A fitted model's guesses for materials that may not exist (not simulated directly):

With ML-r2SCAN meta-GGA, we obtain for V3MoN4 [I-43m] a net magnetic moment μ of 0.00 μB per atom.